formula & symmetry & method & ab-plane hole mass [m_0] \\
\hline
ordered Rb0.5K0.5Br & P4/mmm, #123 & ML-r2SCAN+rVV10 & 2.0 \\